Predictions of a model fitted to DFT for real and hypothetical materials

[ML-r2SCAN+D4] orthorhombic Sn3Cr4Sb2Te6Se8 [No. 31]: predicted VBM–CBM gap = 0.0 eV
[ML-r2SCAN+rVV10] Al3Ge10P3 [Pmm2]: predicted VBM–CBM gap = 0.5 eV
[ML-r²SCAN] Y53P [R32]: predicted VBM–CBM gap = 0.0 eV
[ML-r²SCAN] monoclinic GaAgGe2O6 [No. 15]: predicted VBM–CBM gap = 1.6 eV
[ML-r²SCAN] triclinic CaTlO3 [No. 2]: predicted VBM–CBM gap = 1.2 eV
[ML-r2SCAN+rVV10] orthorhombic PtSmGeBr7 [No. 72] (remark: 4f levels left out): predicted VBM–CBM gap = 1.4 eV
[ML-r²SCAN] orthorhombic Ru7Ga16Mg3Y3 [No. 71]: predicted VBM–CBM gap = 0.0 eV
[ML-r2SCAN+U] rhombohedral FeVB2O6 [No. 155]: predicted VBM–CBM gap = 1.1 eV